Surrogate-model predictions

Task: estimate the ML-r2SCAN+rVV10 result for SrN6(011) [Fddd] with a Ba2BiSbO6(11-20) [R-3] overlayer.
Answer: work per unit area to separate the interface into two free surfaces 0.56 J/m^2

Task: estimate the ML-r2SCAN+rVV10 result for a Cr(110) coating on B2O3(01−11) (remark: this method failed a lab check: a work of adhesion's change between two substrates).
Answer: reversible work per unit area to separate the interface into two free surfaces 1.06 J/m^2

Q: What does ML-r2SCAN+rVV10 give for P42/mnm RuIn3(101) on Fd-3m Lu2Ti2O7(110)?
A: The work per unit area to separate the interface into two free surfaces is 1.12 J/m^2.

Q: What does ML-r2SCAN+rVV10 give for Fm-3m YP(100) on F-43m InP(100) (remark: this method failed a lab check: work of separation)?
A: The work per unit area to separate the interface into two free surfaces is 1.32 J/m^2.

Task: estimate the ML-r2SCAN+rVV10 result for Sb2TeSe2(0001) [R3m] with a SiO2(001) [I-42d] overlayer.
Answer: work per unit area to separate the interface into two free surfaces 0.53 J/m^2

Q: What does ML-r2SCAN+rVV10 give for R-3m PtCoO2(0001) on P63/mmc NbSe2(0001)?
A: The work per unit area to separate the interface into two free surfaces is 3.01 J/m^2.

Task: estimate the ML-r2SCAN+rVV10 result for Cd(10-11) [P6_3/mmc] with a Sc3InN(100) [Pm-3m] overlayer.
Answer: work per unit area to separate the interface into two free surfaces 1.96 J/m^2

Task: estimate the ML-r2SCAN+rVV10 result for LaCd(111) [Pm-3m] with a ThNi2(0001) [P6/mmm] overlayer.
Answer: work per unit area to separate the interface into two free surfaces 3.21 J/m^2

Task: estimate the ML-r2SCAN+rVV10 result for Li3NbO4(100) [I-43m] with a PtGeSe(010) [Pca2_1] overlayer.
Answer: work per unit area to separate the interface into two free surfaces 0.4 J/m^2

Task: estimate the ML-r2SCAN+rVV10 result for a Na(110) coating on LiTaO3(11−20) (remark: this method failed a lab check: a work of adhesion's change between two substrates).
Answer: reversible work per unit area to separate the interface into two free surfaces 0.99 J/m^2

Q: What does ML-r2SCAN+rVV10 give for NaLuS2(0001) [R-3m] with a Cu2SnTe3(101) [Imm2] overlayer (remark: this method failed a lab check: work of separation)?
A: The work per unit area to separate the interface into two free surfaces is 0.5 J/m^2.

Q: What does ML-r2SCAN+rVV10 give for Cu15Si4(100) [I-43d] with a WSi2(001) [I4/mmm] overlayer?
A: The work per unit area to separate the interface into two free surfaces is 2.95 J/m^2.

Q: What does ML-r2SCAN+rVV10 give for R-3m MgB9N(0001) on P-4m2 Ga2AsP(100) [zincblende (110)]?
A: The work per unit area to separate the interface into two free surfaces is 1.56 J/m^2.

Task: estimate the ML-r2SCAN+rVV10 result for Pa-3 PtAs2(100) on R-3 Ba2BiSbO6(01-12).
Answer: work per unit area to separate the interface into two free surfaces 1.06 J/m^2

Task: estimate the ML-r2SCAN+rVV10 result for Ga2Te5(101) [I4/m] with a HfRu(100) [Pm-3m] overlayer (remark: this method failed a lab check: work of separation).
Answer: work per unit area to separate the interface into two free surfaces 2.96 J/m^2

Q: What does ML-r2SCAN+rVV10 give for VB(111) [Cmcm] with an YCo5(0001) [P6/mmm] overlayer?
A: The work per unit area to separate the interface into two free surfaces is 4.91 J/m^2.

Task: estimate the ML-r2SCAN+rVV10 result for ZrB2(0001) [P6/mmm] with an IrO2(100) [P4_2/mnm] overlayer.
Answer: work per unit area to separate the interface into two free surfaces 6.1 J/m^2

Task: estimate the ML-r2SCAN+rVV10 result for an Al(111) coating on RuO2(101) (remark: this method has passed no lab check, and failed one on pairs that react).
Answer: reversible work per unit area to separate the interface into two free surfaces 3.82 J/m^2

Task: estimate the ML-r2SCAN+rVV10 result for PdGe(011) [Pnma] with a Ti2O(01-11) [P-3m1] overlayer.
Answer: work per unit area to separate the interface into two free surfaces 2.55 J/m^2

Task: estimate the ML-r2SCAN+rVV10 result for RuS2(100) [Pa-3] with a SiS2(110) [Ibam] overlayer.
Answer: work per unit area to separate the interface into two free surfaces 0.63 J/m^2

Q: What does ML-r2SCAN+rVV10 give for Ga4GeO8(20-1) [C2/m] with an AlSb(111)B [F-43m] overlayer?
A: The work per unit area to separate the interface into two free surfaces is 0.81 J/m^2.

Q: What does ML-r2SCAN+rVV10 give for RhSi(110) [P2_13] with a Mo3B2(100) [P4/mbm] overlayer?
A: The work per unit area to separate the interface into two free surfaces is 4.32 J/m^2.

Q: What does ML-r2SCAN+rVV10 give for ZrIr3(111) [Pm-3m] with a RuAl(111) [Pm-3m] overlayer?
A: The work per unit area to separate the interface into two free surfaces is 4.54 J/m^2.

Task: estimate the ML-r2SCAN+rVV10 result for LaCuOS(101) [P4/nmm] with a Ta2Si(101) [I4/mcm] overlayer (remark: this method failed a lab check: work of separation).
Answer: work per unit area to separate the interface into two free surfaces 2.25 J/m^2